Neural-network predictions for known or invented materials (not simulated directly).

We ran ML-r2SCAN+rVV10 with HSE06 band edges on R-3m PtCoO2(01-12) on Pnma SrCO3(100) (remark: this method failed a lab check) and found that its n-type SBH is 3.48 eV.

We ran ML-r2SCAN+rVV10 with HSE06 band edges on Pm-3m TmTl(100) on P212121 BaGeO3(001) (remark: this method failed a lab check; 4f levels left out) and found that its n-type SBH is 0.15 eV.

When a rutile RuO2(110) contact on rhombohedral ZnCO3(10-14) is calculated with ML-r2SCAN+rVV10 with HSE06 band edges (remark: this method failed a lab check), the n-type SBH is 3.53 eV.

We ran ML-r2SCAN+rVV10 with HSE06 band edges on a cubic RuAl(100) contact on tetragonal BaSrTi2O6(100) [perovskite (110)] (remark: this method failed a lab check) and found that its n-type SBH is 0.31 eV.